Output of a DFT surrogate:

Calculations on MnAlNbO$_5$ (P-1) (at 300 kelvin) with ML-r2SCAN+U yield an isotopically pure lattice thermal conductivity of 3.3 W/(m K).
With ML-HSE06 + SOC, we obtain for the In$_{0.625}$Al$_{0.375}$P$_{0.375}$Sb$_{0.625}$/InAlAs (In fraction 0.125) heterojunction on InP(001) (remark: this method failed a lab check) an electron barrier from the first layer into the second of -0.10 eV.
Calculations on the PbZr$_{0.75}$Ti$_{0.25}$O$_3$/NaSbO$_3$ heterojunction on KTa$_{0.5}$Nb$_{0.5}$O$_3$(001) with an ML model of a dielectric-dependent hybrid + SOC (remark: this method failed a lab check) yield an electron barrier from the first layer into the second of -1.88 eV.
With ML-r2SCAN+rVV10 on a learned potential's paths, we obtain for Cu migration by the vacancy mechanism in K2CuAs (Cmcm) (charge: 1, path: the easiest) a migration barrier of 1.20 eV.
Calculations on IrSi3As3 (Cm) with ML-r²SCAN yield a hole mass of 0.39 m_e.
Calculations on R-3m NaRhO2(0001) on P21/c Pb2O3(10-1) with ML-r2SCAN+rVV10 with HSE06 band edges yield a valence offset (film less substrate) of 0.46 eV.
With ML-r²SCAN, we obtain for RbY(TeO$_3$)$_2$ (Pnma) an electronic permittivity by r2SCAN of 3.28.
With ML-r2SCAN+rVV10 with HSE06 band edges, we obtain for Pr substituting for Mg in spinel Y$_2$MgSe$_4$ (remark: further charges may be stable; 4f levels left out) a transition level above valence band (+1/0) of 2.16 eV.